# Predictions of a model fitted to DFT (not first-principles results)

At the ML-r2SCAN meta-GGA level, In and Lu on each other's sites in Lu4InBi3Se2O13 in P2 (charge: 0) shows an energy to exchange two nearby atoms of 0.1 eV. According to ML-r2SCAN meta-GGA, the Ga_Mn–Mn_Ga double antisite in Mn3Ga in No. 223 (charge: 0) has an energy to exchange two nearby atoms of 0.7 eV. According to ML-r2SCAN meta-GGA, the Ac_Na–Na_Ac double antisite in NaLiAc2O4 in No. 190 (charge: 0) has an energy to exchange two nearby atoms of 1.1 eV. According to ML-r2SCAN meta-GGA, the Sr_Zr–Zr_Sr double antisite in Sr10Zr3Si2Pt2Pb3O30 in No. 14 (charge: 0) has an energy to exchange two nearby atoms of 2.3 eV. According to ML-r2SCAN meta-GGA, the Hf_Mn–Mn_Hf double antisite in HfMn2Pt9 in No. 123 (charge: 0) has an energy to exchange two nearby atoms of -0.1 eV. At the ML-r2SCAN+rVV10 level, the Dy_Cd–Cd_Dy double antisite in KDyCdTe3 in No. 63 (charge: 0) shows an energy to exchange two nearby atoms of 1.9 eV. At the ML-r2SCAN+rVV10 level, the Ba_Sb–Sb_Ba double antisite in Ba9Ga6SbPN10 in No. 194 (charge: 0) shows an energy to exchange two nearby atoms of 4.7 eV. At the ML-r2SCAN meta-GGA level, the Sc_Sr–Sr_Sc double antisite in strontium scandate in No. 62 (charge: 0) shows an energy to exchange two nearby atoms of 2.7 eV. According to ML-r2SCAN+rVV10, the Be_Hg–Hg_Be double antisite in Hg3BeTe4 in No. 121 (charge: 0) has an energy to exchange two nearby atoms of 0.2 eV. According to ML-r2SCAN+U, the Ca_Fe–Fe_Ca double antisite in CaFe3O(VO4)3 in No. 11 (charge: 0) has an energy to exchange two nearby atoms of 1.7 eV. According to ML-r2SCAN meta-GGA, Ca and Ta on each other's sites in Ca4Ta2O9 in P-3c1 (charge: 0) has an energy to exchange two nearby atoms of 2.7 eV. At the ML-r2SCAN meta-GGA level, the Sr_Sn–Sn_Sr double antisite in SrRuSn3 in No. 223 (charge: 0) shows an energy to exchange two nearby atoms of 1.5 eV. According to ML-r2SCAN+rVV10, the As_Te–Te_As double antisite in MgTeAs in No. 198 (charge: 0) has an energy to exchange two nearby atoms of 0.5 eV. At the ML-r2SCAN meta-GGA level, the Ge_Pd–Pd_Ge double antisite in Pd2Ge in No. 62 (charge: 0) shows an energy to exchange two nearby atoms of 2.3 eV. According to ML-r2SCAN meta-GGA, the Zn_Ga–Ga_Zn double antisite in ScZnInGa in No. 47 (charge: 0) has an energy to exchange two nearby atoms of 0.2 eV. According to ML-r2SCAN+U, paired V-on-Gd and Gd-on-V antisites in Gd2V2O7 in No. 160 (charge: 0) has an energy to exchange two nearby atoms of 2.3 eV. At the ML-r2SCAN meta-GGA level, Zr and Ba on each other's sites in BaPbZr2O6 in Imm2 (charge: 0) shows an energy to exchange two nearby atoms of 4.0 eV. At the ML-r2SCAN meta-GGA level, the N_As–As_N double antisite in Zn2AsN3 in No. 36 (charge: 0) shows an energy to exchange two nearby atoms of 6.4 eV. According to ML-r2SCAN meta-GGA, the Y_Fe–Fe_Y double antisite in Y2Sc2FeBi in No. 15 (charge: 0) has an energy to exchange two nearby atoms of 2.3 eV. At the ML-r2SCAN meta-GGA level, the Hf_Pt–Pt_Hf double antisite in Hf6PtC4 in No. 12 (charge: 0) shows an energy to exchange two nearby atoms of 5.3 eV. According to ML-r2SCAN meta-GGA, the Hg_Se–Se_Hg double antisite in Mg2Hg4B2Se7S2 in No. 189 (charge: 0) has an energy to exchange two nearby atoms of 2.3 eV. At the ML-r2SCAN meta-GGA level, the Mn_O–O_Mn double antisite in Mn3OC in No. 146 (charge: 0) shows an energy to exchange two nearby atoms of 5.8 eV. At the ML-r2SCAN meta-GGA level, the Ag_Hg–Hg_Ag double antisite in AgHg2AlSe4 in No. 121 (charge: 0) shows an energy to exchange two nearby atoms of 0.2 eV. At the ML-r2SCAN meta-GGA level, Al and Mn on each other's sites in YMn2Al9 in P6/mmm (charge: 0) shows an energy to exchange two nearby atoms of 1.5 eV.